All values below are estimates from a machine-learned model of what the named method would give, not calculations or measurements. Some random noise has been added.

In the case of the Mg(0001)/anti-rutile-structured Ti₂N(111) interface with 1.07 ML of hydrogen (remark: this method has passed no lab check, and failed one on pairs that react), the relaxed adhesion energy (work per area to split the interface, minimized over which surface keeps the impurity) from estimated r²SCAN+rVV10 is about 1.3 J m-2.
Estimated relaxed work of adhesion for a film of Ag(111) on rutile-structured IrO₂(110) with 0.89 ML of oxygen at the interface (remark: not checked against measurements) (estimated DFT-r2SCAN): 2.08 J m-2.
The estimated r²SCAN+rVV10 result for the relaxed work of adhesion of an overlayer of Cu(111) on B-ended aluminium diboride-structured TaB₂(0001) with 0.38 ML of boron at the buried interface (remark: this method has passed no lab check, and failed one on pairs that react) is 2.6 J m-2.
Estimated work of adhesion (energy per area to part the interface into relaxed surfaces, leaving the impurity where the energy is lower) for Ti(0001) on rhombohedral trifluoride-structured AlF₃(011̄2) with 12.5 atoms of nitrogen per square nanometre trapped beneath the film (remark: not checked against measurements) (estimated DFT-r2SCAN): about 1.1 J m-2.
For Mo(110)/N-ended ε-Fe2N-structured Ta₂N(112̄1) with 7.8e14 nitrogen atoms per square centimetre between film and substrate (remark: not checked against measurements), we find the estimated DFT-r2SCAN relaxed separation work to be 3.0 J m-2.
Our estimated r²SCAN+rVV10 estimate of the relaxed work of separation (cost per unit area of detaching the film, with the impurity on the more favourable face) for an overlayer of CuZn(110) on TaN(001) (rock salt type) with 5.2 nitrogen atoms per square nanometre at the buried interface (remark: this method has passed no lab check, and failed one on pairs that react) is 2.3 J m-2.
The work of separation (relaxed separated slabs minus the joined interface, per unit area, with the impurity on its preferred side) obtained with estimated DFT-r2SCAN for TiO₂(110) (rutile type) coated with Sb(0001), with 1.4e15 magnesium atoms per square centimetre at the boundary (remark: not checked against measurements) is 1.2 J m-2.
Density functional theory with estimated DFT-r2SCAN puts the relaxed separation work (lower of the values for leaving the impurity on the film or on the substrate) for the In(101)/TiSi-ended Mn5Si3-structured Ti₅Si₃(101̄1) boundary decorated with magnesium impurities at 8.2e14 cm⁻² (remark: not checked against measurements) at about 1.5 J m-2.
We report the estimated DFT-r2SCAN relaxed work of separation (cost per unit area of detaching the film, with the impurity on the more favourable face) for the Ir(001)-on-zabuyelite-structured Li₂CO₃(001) interface carrying 6.8 atoms/nm² of carbon (remark: not checked against measurements) as 0.06 J m-2.
Going by estimated DFT-r2SCAN, the relaxed work of separation (cost per unit area of detaching the film, with the impurity on the more favourable face) for NiAl(110) on γ-LiAlO2-structured LiAlO₂(100) with 9.4 atoms/nm² of sulfur trapped beneath the film (remark: not checked against measurements) should be 0.44 J m-2.
The short answer is that the estimated r²SCAN+rVV10 relaxed separation energy per unit area for In₂O₃(0001) (corundum type) coated with Rh(111), with an amount of chlorine equivalent to 0.31 ML at the boundary (remark: this method failed a lab check: a work of adhesion's change between two substrates) is 0.5 J m-2.
At the estimated DFT-r2SCAN level, the relaxed work of separation (impurity left on the energetically preferred surface) for a film of In(101) on TaN-ended ε-Fe2N-structured Ta₂N(112̄1) with 5.9e14 nitrogen atoms per square centimetre at the interface (remark: not checked against measurements) is about 0.6 J m-2.
Next is La(111) on Al-ended 312 MAX-structured Ti₃AlC₂(0001) with 7.6 chlorine atoms per square nanometre between them (remark: not checked against measurements), where estimated DFT-r2SCAN puts the relaxed film-substrate work of separation at 0.7 J m-2.
We report the estimated r²SCAN+rVV10 relaxed work of separation for an overlayer of Ag(111) on ζ-Fe2N-structured W₂C(101) with carbon at an areal density of 9.4 nm^-2 at the buried interface (remark: this method has passed no lab check, and failed one on pairs that react) as 1.34 J m-2.
